Estimated by a model fitted to DFT

At the ML-HSE level, an In_{Sn}-In_{Sn} pair in romarchite (SnO) shows a complex binding energy (isolated defects minus complex) for In_{Sn}^{-} + In_{Sn}^{-} + h⁺ → (In_{Sn}-In_{Sn})^{-} of 0.05 eV. At the ML-HSE level, a Ga_{i}-Ga_{i} pair in wurtzite GaN shows a complex binding energy (isolated defects minus complex) for Fermi energy at the valence band edge of -4.11 eV. According to ML-predicted HSE, a Cl_{O}-C_{O} pair in rhombohedral LaAlO3 has a complex binding energy (isolated defects minus complex) for neutral pair from neutral constituents of 2.91 eV. According to ML-estimated HSE, a C_{i}-Hf_{Ti} pair in anatase TiO2 (I4_1/amd) has a complex binding energy (isolated defects minus complex) for Hf_{Ti}^{0} + C_{i}^{+} → (Hf_{Ti}-C_{i})^{+} of 0.06 eV. According to ML-estimated HSE, a v_{O}-Ca_{Si} pair in α-quartz SiO2 has a complex binding energy (isolated defects minus complex) for Ca_{Si}^{-} + v_{O}^{2+} → (Ca_{Si}-v_{O})^{+} of 5.05 eV. According to ML-predicted HSE, F on Si's site next to interstitial Cu in 4H-SiC (P63mc) has a complex binding energy (isolated defects minus complex) for F_{Si}^{-} + Cu_{i}^{0} → (F_{Si}-Cu_{i})^{-} of 2.89 eV. According to ML-predicted HSE, a Zr_{Si}-Ag_{Si} pair in sinoite (Si2N2O) has a complex binding energy (isolated defects minus complex) for Ag_{Si}^{3-} + Zr_{Si}^{0} → (Ag_{Si}-Zr_{Si})^{3-} of 0.33 eV. According to ML-HSE, Al on Hf's site next to As on O's site in monoclinic HfO2 (P21/c) has a complex binding energy (isolated defects minus complex) for Fermi level at the host's own trapped hole's level of 2.73 eV. At the ML-predicted HSE level, interstitial Ni next to interstitial Ni in C (Fd-3m) shows a complex binding energy (isolated defects minus complex) for Ni_{i}^{-} + Ni_{i}^{-} → (Ni_{i}-Ni_{i})^{2-} of 0.95 eV. At the ML-HSE level, Sr on Hf's site next to Ta on Zr's site in HfZrO4 (Pc) (an ordered alloy) shows a complex binding energy (isolated defects minus complex) for Sr_{Hf}^{2-} + Ta_{Zr}^{0} → (Sr_{Hf}-Ta_{Zr})^{2-} of 0.17 eV. At the ML-predicted HSE level, a K_{Y}-Hf_{Y} pair in C-type Y2O3 shows a complex binding energy (isolated defects minus complex) for Hf_{Y}^{+} + K_{Y}^{0} → (Hf_{Y}-K_{Y})^{+} of 0.36 eV. According to estimated HSE, a Ti_{In}-N_{P} pair in zinc-blende InP has a complex binding energy (isolated defects minus complex) for N_{P}^{0} + Ti_{In}^{0} → (N_{P}-Ti_{In})^{0} of 0.13 eV.